{"compound": "Nb3Co9Cu(210) surface", "space_group": "P2_1/m, #11", "method": "ML-DFT (r2SCAN)", "surface energy [J/m2]": 2.6}
{"compound": "Pt2AlSc3", "space_group": "Imm2, #44", "method": "ML-DFT (r2SCAN)", "bulk modulus [GPa]": 118}
{"compound": "NbP(101) on a Sr2GeSe4(010) substrate", "method": "ML-r2SCAN+rVV10 with HSE06 band edges", "remark": "this method failed a lab check", "electron barrier [eV]": 0.8}
{"compound": "Dy(SeH)3", "space_group": "P6_3/m, #176", "method": "ML-DFT (r2SCAN)", "hole mass [m_e]": 0.5}
{"compound": "Sb3Be/a-HfO2", "method": "ML-DFT (r2SCAN)", "remark": "a learned potential made the glass; this method failed a lab check", "effective work function [eV]": 3.9}
{"compound": "SrZr3CS5", "space_group": "Cmcm, #63", "method": "ML-hybrid DFT (HSE06)", "estimated band gap [eV]": 0.2}
{"compound": "amorphous Se37Te23Ge19As12Si9", "method": "ML-r2SCAN+D3", "remark": "a learned potential made the glass", "estimated gap without tail states [eV]": 1.4}
{"compound": "amorphous Se70Sb19Ga7Ge4", "method": "ML-hybrid DFT (HSE06)", "remark": "a learned potential made the glass", "estimated gap without tail states [eV]": 1.7}